# Surrogate-model predictions for possibly hypothetical materials (not simulated directly)

a Ge(111)/Ba₂HfS₄(110) junction was studied in ML-r2SCAN+rVV10 (remark: this method failed a lab check), where its work of separation (WoS) equals 1.01 J m-2. a Lu₂O₃(110)/ZnGeAs₂(110) junction was studied in ML-r2SCAN+rVV10 (remark: this method failed a lab check), where its work of separation (WoS) equals 1.02 J m-2. Within ML-r2SCAN+rVV10, a PdCu₃(111)/hexagonal CdS(112̄0) junction (remark: this method failed a lab check) is found to have a work of separation (WoS) of 1.31 J m-2. Fm-3m PbTe(110) on P63/mmc BN(0001) was studied in ML-r2SCAN+rVV10 (remark: this method failed a lab check), where its work of separation (WoS) equals 0.28 J m-2. Within ML-r2SCAN+rVV10, an YRh₂(110)/RuSb₂(110) junction (remark: this method failed a lab check) is found to have a work of separation (WoS) of 2.77 J m-2. Within ML-r2SCAN+rVV10, Pm-3m ScRh3(100) on I-4 Hg2GeSe4(001) (remark: this method failed a lab check) is found to have a work of separation (WoS) of 2.60 J m-2. Within ML-r2SCAN+rVV10, a TiSi₂(021) [Cmcm]/AlP(110) junction (remark: this method failed a lab check) is found to have a work of separation (WoS) of 1.29 J m-2. a TiAl₃(112)/BaO₂(001) junction was studied in ML-r2SCAN+rVV10 (remark: this method failed a lab check), where its work of separation (WoS) equals 4.80 J m-2. an AuI(001)/Ir₂Si(001) junction was studied in ML-r2SCAN+rVV10 (remark: this method failed a lab check), where its work of separation (WoS) equals 0.73 J m-2. a HfN(100)/RbLuS₂(0001) junction was studied in ML-r2SCAN+rVV10 (remark: this method failed a lab check), where its work of separation (WoS) equals 0.21 J m-2. Within ML-r2SCAN+rVV10, Pm-3m HoMg(110) on P-3c1 Mg4Ta2O9(0001) (remark: this method failed a lab check) is found to have a work of separation (WoS) of 1.64 J m-2. Within ML-r2SCAN+rVV10, Cc Cu2GeS3(010) on Pm-3m SrZrO3(110) (remark: this method failed a lab check) is found to have a work of separation (WoS) of 1.25 J m-2. a cubic ZnS(110)/CaHI(001) junction was studied in ML-r2SCAN+rVV10 (remark: this method failed a lab check), where its work of separation (WoS) equals 0.19 J m-2. Within ML-r2SCAN+rVV10, an As₂Te₃(100)/SrS(100) junction (remark: this method failed a lab check) is found to have a work of separation (WoS) of 0.30 J m-2. a Ba₅Sb₄(100)/CdCN₂(112̄0) junction was studied in ML-r2SCAN+rVV10 (remark: this method failed a lab check), where its work of separation (WoS) equals 0.93 J m-2. Within ML-r2SCAN+rVV10, Pca21 PtGeSe(010) on P63/mmc SrCuAs(10-10) (remark: this method failed a lab check) is found to have a work of separation (WoS) of 1.02 J m-2. a ScSi(111)/MoSe₂(0001) junction was studied in ML-r2SCAN+rVV10 (remark: this method failed a lab check), where its work of separation (WoS) equals 0.54 J m-2. Within ML-r2SCAN+rVV10, Fm-3m Ac(111) on I41/amd ScVO4(100) (remark: this method failed a lab check) is found to have a work of separation (WoS) of 2.11 J m-2. Pm-3m SrTiO3(100) on Fm-3m K2Te(111) was studied in ML-r2SCAN+rVV10 (remark: this method failed a lab check), where its work of separation (WoS) equals 0.56 J m-2. Within ML-r2SCAN+rVV10, a LaMg₃(111)/HfTe₂(0001) junction (remark: this method failed a lab check) is found to have a work of separation (WoS) of 1.14 J m-2. Within ML-r2SCAN+rVV10, Fm-3m Al(100) on Im-3m W(100), fit 2 (remark: this method failed a lab check) is found to have a work of separation (WoS) of 4.83 J m-2. Within ML-r2SCAN+rVV10, a NaI(110)/tetragonal SiS₂(100) junction (remark: this method failed a lab check) is found to have a work of separation (WoS) of 0.19 J m-2. Pnma NiSi(001) on Pnnm CrB4(001) was studied in ML-r2SCAN+rVV10 (remark: this method failed a lab check), where its work of separation (WoS) equals 3.59 J m-2. a PrHg(100)/Ba₂ZnBi₂(110) junction was studied in ML-r2SCAN+rVV10 (remark: this method failed a lab check), where its work of separation (WoS) equals 1.11 J m-2.